Estimated by a model fitted to DFT

Compound; Symmetry; Case; Theory; Remark; Result
diamond (C); -; Si–Co complex (Si_C–Co_i); ML-HSE06; shallow levels aren't counted; transition level above valence band (+1/0) 3.83 eV
GaSb; F-43m; vanadium migration by the interstitial mechanism, zinc-blende, charge +3; ML-estimated r2SCAN; -; migration barrier 1.19 eV
monoclinic HfO2; P21/c; B on Hf's site next to Cd on Hf's site; ML-HSE06; -; binding energy (positive if they attract) (B_Hf(-2) + Cd_Hf(-2) → B_Hf–Cd_Hf(-4)) -0.3 eV
wurtzite GaN; #186; Mg–O complex (Mg_Ga–O_i); ML-HSE06; -; binding energy (positive if they attract) (between neutral defects) 1.47 eV
h-BN; P63/mmc; Ni on B's site next to Sb on B's site; surrogate HSE06; shallow levels aren't counted; transition level above valence band (-2/-3) 5.4 eV
diamond cubic Si; #227; Bi–Pd complex (Bi_Si–Pd_Si); surrogate HSE06; shallow levels aren't counted; transition level above valence band (+1/0) 0.5 eV
4H-SiC; -; Sb–Si complex (Sb_C–Si_C); ML-HSE06; -; binding energy (positive if they attract) (Sb_C(+2) + Si_C(+1) → Sb_C–Si_C(+3)) 0.09 eV
rutile SnO2; -; Al–Si complex (Al_Sn–Si_Sn); ML-predicted HSE06; -; binding energy (positive if they attract) (Fermi level at the valence band's top) 0.4 eV